Bi3Ga5O12 (Ia-3d), Bi vacancy, in the growth that favours it most
functional: ML-r²SCAN with HSE06 band edges
remark: further charges may be stable
E_form at the VBM (q = -1): 5.25 eV